# Output of a DFT surrogate for known or invented materials (not simulated directly)

With ML-DFT-r2SCAN, we obtain for cubic ordered Ta0.125Nb0.875Zn3N2 [#227] a bulk modulus of 174 GPa.
With ML-DFT-r2SCAN, we obtain for monoclinic CaSc10S16 [#11] a bulk modulus of 66 GPa.